A fitted model's guesses for materials that may not exist (not calculations).

MgAgYF6 (P42nm) by ML-DFT (r2SCAN) -> mean electron mass 0.63 electron masses